Predictions of a model fitted to DFT:

* MgGa4As2S4 (space group #122): ML-r²SCAN electronic permittivity by r2SCAN 6.56
* Y3CrSe6 (space group Pnnm): ML-r²SCAN electronic permittivity by r2SCAN 9.9
* Tm3Cu3Sb4 (space group I-43d): ML-r²SCAN electronic permittivity 23.8
* C16H14N2O3S2 (space group #2): ML-r²SCAN electronic permittivity by r2SCAN 3.18